{"formula": "zircon-type ZrSiO4", "case": "(310) facet", "xc": "ML-r²SCAN", "E_surf [J/m2]": 1.28}
{"formula": "HfSn2", "sg": "P6/mmm", "case": "Hf and Sn on each other's sites, charge: 0", "xc": "ML-r²SCAN", "site-exchange energy for two neighboring atoms [eV]": 2.10}
{"formula": "IrMg2O6Sb", "sg": "R3", "xc": "ML-r²SCAN", "remark": "without LO-TO splitting", "ω_max(Γ) [cm⁻¹]": 690}
{"formula": "SrSn3O4", "sg": "P-62c", "case": "(11-22) surface, from the bulk band edges", "xc": "ML-HSE", "valence band maximum below the vacuum level [eV]": 5.02}